Formula; Method; Remark; Result
amorphous Si66Ca28Y6 oxide; ML-r2SCAN+rVV10; a learned potential made the glass; Young's modulus 70 GPa
BaRu on top of HfSiO4; ML-r2SCAN meta-GGA; a learned potential made the glass; unrelaxed W_sep 1.97 J/m²